A fitted model's guesses for materials that may not exist (not calculations)

bcc Ta, titanium dissolved at low concentration; ML-r²SCAN; heat of solution from its element: 0.30 eV